Machine-learning estimates, not calculations

With ML-estimated HSE06 hybrid DFT, we obtain for a Ge–Sn defect pair (Ge_Zn–Sn_Zn) in InGaZnO₄ [P2/m, #10] (ordered alloy phase) (remark: shallow levels aren't counted) a (3+/4+) defect level below the bottom of the conduction band of 0.55 eV.
Calculations on Vac_Ga-mediated W_Ga diffusion in β-Ga₂O₃ (-3 charge state) with estimated r2SCAN meta-GGA yield a migration barrier of 2.69 eV.
With surrogate r2SCAN meta-GGA, we obtain for Fe migration by the vacancy mechanism in ZrO2 [P21/c] (monoclinic, on Zr's site, paired with a vacancy of Zr, charge -4) a migration barrier of 2.44 eV.
With estimated HSE06 hybrid DFT, we obtain for a P–Ti defect pair (P_In–Ti_In) in c-In₂O₃ a complex binding energy for (P_In-Ti_In)⁺ from P_In⁰ + Ti_In⁺ (positive = bound) of 0.37 eV.
Calculations on a F–Si defect pair (F_S–Si_S) in 2H-MoS₂ [P6₃/mmc, #194] with surrogate HSE06 hybrid DFT yield a complex binding energy for EF at midgap (positive = bound) of 0.68 eV.
Calculations on Mg on Ca's site next to N on F's site in CaF2 [Fm-3m] with ML-HSE06 hybrid DFT yield a complex binding energy for (Mg_Ca-N_F)²⁻ from Mg_Ca⁰ + N_F²⁻ (positive = bound) of 0.54 eV.
With ML-predicted HSE06 hybrid DFT, we obtain for interstitial Cr next to interstitial H in tetragonal SrTiO3 [I4/mcm] (remark: shallow levels aren't counted) a (+/2+) defect level above the top of the valence band of 3.05 eV.
With surrogate HSE06 hybrid DFT, we obtain for a Si–Sn defect pair (Si_O–Sn_Al) in rhombohedral perovskite LaAlO₃ (remark: shallow levels aren't counted) an acceptor ionization energy (−/0) of 3.41 eV.